Approximate values from a learned model for known or invented materials (not simulated directly):

formula	space group	theory	Debye velocity [km/s]
MgPdAu2Al2	P-3m1, no. 164	ML-r²SCAN	2.39